crystal & method & remark & E_c − E_F at the interface [eV] \\
\hline
hexagonal YSi2(11-20)/cubic AlAs(111)A contact & ML-r2SCAN+rVV10 with HSE06 band edges & this method failed a lab check & 1.0 \\
hexagonal Ti3Se4(10-10)/orthorhombic Bi2TeO6(110) contact & ML-r2SCAN+rVV10 with HSE06 band edges & this method failed a lab check & 0.0 \\
orthorhombic NiB(010)/cubic BP(111)A contact, lattice match 3 & ML-r2SCAN+rVV10 with HSE06 band edges & this method failed a lab check & 1.3 \\
cubic TmTl(110)/hexagonal SrAgP(10-10) contact & ML-r2SCAN+rVV10 with HSE06 band edges & this method failed a lab check; 4f levels left out & 0.9 \\
hexagonal Ni3N(0001)/trigonal GaAsO4(0001) contact, lattice match 3 & ML-r2SCAN+rVV10 with HSE06 band edges & this method failed a lab check & 1.0 \\
Fd-3m LuIr2(111) on I41/amd ThSiO4(110) & ML-r2SCAN+rVV10 with HSE06 band edges & this method failed a lab check & 2.0 \\
hexagonal Ti2GaN(0001)/cubic LiZnN(110) contact & ML-r2SCAN+rVV10 with HSE06 band edges & this method failed a lab check & 0.1 \\
Pm-3m LiTl(100) on F-43m LiZnN(110) & ML-r2SCAN+rVV10 with HSE06 band edges & this method failed a lab check & 0.5 \\
hexagonal Tm(10-10)/hexagonal ZnO(11-20) contact & ML-r2SCAN+rVV10 with HSE06 band edges & this method failed a lab check; 4f levels left out & 0.0 \\
tetragonal BaNb7O9(001)/InSe(0001) (P-6m2) contact & ML-r2SCAN+rVV10 with HSE06 band edges & this method failed a lab check & -0.3 \\
Fm-3m PtIn2(111) on I4/m Ba2CaWO6(001) & ML-r2SCAN+rVV10 with HSE06 band edges & this method failed a lab check & 0.7 \\
Fm-3m NbN(100) on R3c LiTaO3(11-20) & ML-r2SCAN+rVV10 with HSE06 band edges & this method failed a lab check & 0.8 \\
cubic LaNi2(110)/cubic Ge(111) contact & ML-r2SCAN+rVV10 with HSE06 band edges & this method failed a lab check & 0.5 \\
cubic ErSb(100)/cubic CaO(100) contact & ML-r2SCAN+rVV10 with HSE06 band edges & this method failed a lab check; 4f levels left out & 2.2 \\
cubic ZrRh3(100)/tetragonal CaO2(001) contact & ML-r2SCAN+rVV10 with HSE06 band edges & this method failed a lab check & 3.3 \\
Fm-3m TiN(100) on R-3 ZnPtF6(12-32), fit 2 & ML-r2SCAN+rVV10 with HSE06 band edges & this method failed a lab check & 1.0 \\